{"formula": "NbPmO4", "sg": "C2/m, no. 12", "xc": "ML-r2SCAN shifted to the HSE06 gap", "optical birefringence (λ → ∞)": 0.074}
{"formula": "SrInClO6", "sg": "P-31c", "xc": "ML-r2SCAN shifted to the HSE06 gap", "optical birefringence (λ → ∞)": 0.068}
{"formula": "GaCo2ZnO6", "sg": "P1, no. 1", "xc": "ML-r2SCAN+U shifted to the HSE06 gap", "optical birefringence (λ → ∞)": 0.31}
{"formula": "C16H17BrN2O4", "sg": "P-1, no. 2", "xc": "ML-r2SCAN+rVV10 shifted to the HSE06 gap", "optical birefringence (λ → ∞)": 0.35}